Estimates for ideal, clean interfaces

Crystal	Method	Remark	Result
Fm-3m TaC(100)/I4/mmm La2O2Te(101) interface	surrogate r2SCAN+rVV10	this method failed a lab check: work of separation	interface separation energy 0.7 J/m²
P63/mmc Zr(0001) on R-3m KLaTe2(0001)	surrogate r2SCAN+rVV10	this method failed a lab check: work of separation	interface separation energy 0.5 J/m²
Pnnm PtGe2(110)/I4/mmm Y2BiO2(103) interface	surrogate r2SCAN+rVV10	-	interface separation energy 1.1 J/m²
Pm-3m HfIr3(111)/Fm-3m Pd(111) interface	surrogate r2SCAN+rVV10	-	interface separation energy 5 J/m²
film of Sr(111) on S-terminated Ti2SC(0001)	surrogate r2SCAN+rVV10	this method has passed no lab check, and failed one on pairs that react	work of interfacial separation per unit area 2.4 J/m²
Fddd TiSi2(111) on R-3m PtCoO2(0001)	surrogate r2SCAN+rVV10	-	interface separation energy 5.6 J/m²
R-3m Ba2NF(01-12)/Fm-3m MgO(100) interface	surrogate r2SCAN+rVV10	-	interface separation energy 0.2 J/m²
P63/mmc Pr(0001)/R-3c CaCO3(0001) interface	surrogate r2SCAN+rVV10	this method failed a lab check: work of separation	interface separation energy 1 J/m²
F-43m NiMnSb(100)/Pm-3m ScPd3(111) interface	surrogate r2SCAN+rVV10	-	interface separation energy 3.1 J/m²
Pm-3m KZnF3(100)/R-3 La4Ti3O12(0001) interface	surrogate r2SCAN+rVV10	-	interface separation energy 1.1 J/m²
Pm-3m LaMg(100) on P63mc Ru7B3(10-10)	surrogate r2SCAN+rVV10	-	interface separation energy 3.9 J/m²
Pmn21 TaIrTe4(001)/Pmn21 Cu2CdSiS4(010) interface	surrogate r2SCAN+rVV10	this method failed a lab check: work of separation	interface separation energy 0.4 J/m²
P21/m Pt6Si5(001)/I-42d AgAlSe2(103) interface	surrogate r2SCAN+rVV10	this method failed a lab check: work of separation	interface separation energy 1.4 J/m²
Pnma PdGe(111) on Cmcm TlI(111)	surrogate r2SCAN+rVV10	this method failed a lab check: work of separation	interface separation energy 0.9 J/m²
Imma Zn2SnO4(001) [spinel (100)]/Pm-3m KMgH3(100) interface	surrogate r2SCAN+rVV10	-	interface separation energy 1 J/m²
P21/m HfSe3(001)/P4/nmm SmSF(001) interface	surrogate r2SCAN+rVV10	-	interface separation energy 0.3 J/m²
Pmmn RuB2(100)/P4/mcc NbTe4(111) interface	surrogate r2SCAN+rVV10	-	interface separation energy 1.7 J/m²
Fm-3m Rh(111)/P6/mmm TaB2(0001) interface	surrogate r2SCAN+rVV10	-	interface separation energy 6.1 J/m²
P6/mmm ZrB2(0001) on P6/mmm CoSn(0001)	surrogate r2SCAN+rVV10	-	interface separation energy 5.1 J/m²
film of Pd(001) on PbWO4(001)	surrogate r2SCAN+rVV10	this method failed a lab check: a work of adhesion's change between two substrates	work of interfacial separation per unit area 0.9 J/m²
P-3m1 Ni2In3(10-10) on Pm-3m ThRh3(111)	surrogate r2SCAN+rVV10	-	interface separation energy 3 J/m²
Im-3m Cr(110)/P63/mmc SrCuAs(10-10) interface	surrogate r2SCAN+rVV10	this method failed a lab check: work of separation	interface separation energy 1.7 J/m²
Pm-3m SrMg(111)/Fm-3m TbTe(100) interface	surrogate r2SCAN+rVV10	-	interface separation energy 0.9 J/m²
P63/mmc Co(10-10)/P-3m1 MgBr2(0001) interface	surrogate r2SCAN+rVV10	this method failed a lab check: work of separation	interface separation energy 0.2 J/m²